Output of a DFT surrogate for real and hypothetical materials (not calculations):

When BiAl3O6 (P-1) is calculated with ML-DFT (r2SCAN), the ΔH_f is -2.79 eV per atom.
We ran ML-optB86b-vdW on Cs2HgCl2F2 (I4/mmm) and found that its ΔH_f is -1.97 eV per atom.
When V3Ni12P (P4/mmm) is calculated with ML-DFT (r2SCAN), the ΔH_f is -0.21 eV per atom.
We ran ML-DFT (r2SCAN) on Mg4MoPt15 (P4/mmm) and found that its ΔH_f is -0.57 eV per atom.
We ran ML-hybrid DFT (HSE06) on Li2VO3F (Pnma) and found that its ΔH_f is -2.58 eV per atom.
We ran ML-DFT (r2SCAN) on Pr2Sn3Bi (Amm2) and found that its ΔH_f is -0.72 eV per atom.
We ran ML-DFT (r2SCAN) on AgGa3As2Se2 (Fmm2) and found that its ΔH_f is -0.45 eV per atom.
We ran ML-DFT (r2SCAN) on Pr2TaAs2 (Pnma) and found that its ΔH_f is -1.14 eV per atom.